Estimates for ideal, clean interfaces

With ML-predicted r²SCAN+rVV10, we obtain for the Pnma PdGe (011)/P2₁/c Pd₇Se₂ (001) interface an interface separation energy of 2.59 J/m².
With ML-predicted r²SCAN+rVV10, we obtain for the I4/mcm Mo₂B (101)/P6/mmm LaCu₂ (0001) interface an interface separation energy of 3.9 J/m².
Calculations on P213 PtAl(100) on P4/nmm HfSiS(001) with ML-predicted r²SCAN+rVV10 yield an interface separation energy of 1.16 J/m².
Calculations on the Pnma SrHfO₃ (010)/I-4 InPS₄ (100) interface with ML-predicted r²SCAN+rVV10 yield an interface separation energy of 0.39 J/m².
With ML-predicted r²SCAN+rVV10, we obtain for the Fm-3m ScAs (100)/P2₁2₁2₁ BaGeO₃ (001) interface (remark: this method failed a lab check: work of separation) an interface separation energy of 0.67 J/m².
With ML-predicted r²SCAN+rVV10, we obtain for the Fm-3m RbF (100)/Pnma BaSi₂O₅ (100) interface an interface separation energy of 0.51 J/m².
With ML-predicted r²SCAN+rVV10, we obtain for C2/m Pt3Si(10-1) on Fd-3m Co3O4(110) (remark: this method failed a lab check: work of separation) an interface separation energy of 2.24 J/m².
With ML-predicted r²SCAN+rVV10, we obtain for the Pmn2₁ WTe₂ (001)/F-43m HoNiSb (110) interface (remark: this method failed a lab check: work of separation) an interface separation energy of 0.85 J/m².